amorphous Te-S (37 at.% S, balance Te) was studied in ML-r²SCAN+rVV10 (remark: a learned potential made the glass), where its per-atom formation energy equals 0.13 eV atom⁻¹. Within ML-r²SCAN+rVV10 with HSE06 band edges, I4/m Ti4O5(100) on a P-3m1 MgCl2(0001) substrate (remark: this method failed a lab check) is found to have a φBn of 0.56 eV. Within ML-r²SCAN+rVV10, Fm-3m SrF2(111)/Fm-3m Cu(111) (remark: this method failed a lab check) is found to have a separation work of 0.66 J m⁻². Within ML-DFT-r2SCAN, a neutral rhodium vacancy defect in orthorhombic Hf1 O1 Rh2 (#65) (Rh-rich) is found to have a ΔEf of 0.93 eV. Within ML-DFT-r2SCAN, rhombohedral As4 Ga4 S1 Zn1 (#160) is found to have a r2SCAN-calculated ε_inf of 10.0. Within ML-r²SCAN+rVV10, SrZn2S3 (Imm2) is found to have a direction-averaged phonon thermal conductivity of the isotopically pure crystal at room temperature from the Boltzmann transport equation with r2SCAN of 2.62 W m-1 K-1. Within ML-DFT-HSE06, Mg9Si6H24C10O22 (Pbcm) is found to have an estimated band-gap energy of 6.06 eV. Within ML-r²SCAN+rVV10, amorphous Si-Se-Te (43 at.% Se and 14 at.% Te, balance Si) (remark: a learned potential made the glass) is found to have a mass density (ρ) of 3.46 g/cc. Within ML-r²SCAN, quasi-harmonic to first order, monoclinic Al4 Cu2 Y3 (#12) is found to have a direction-averaged linear expansion coefficient αL(300 K) computed with the r2SCAN functional of 11.7 ×10⁻⁶ K⁻¹. rhombohedral Cs1 Ga1 Te2 (01-12) (#146) (from the bulk band edges) was studied in ML-DFT-HSE06, where its ionization energy equals 4.82 eV. Within ML-r²SCAN with HSE06's shift, amorphous Si31.8Ca13O12.7N42.5 (remark: a learned potential made the glass; this method failed a lab check) is found to have an estimated optical band gap Eg from the Tauc plot of 4.59 eV. Within an ML model of the study of a defect (r²SCAN+rVV10, against HSE06's band edges), hydrogen in an interstitial position in cubic Cs6 Na1 Pb8 Rb1 (#205) (remark: further charges may be stable) is found to have an energy of formation of the defect with the Fermi energy at the gap centre, in the growth limit that favours it of 1.06 eV.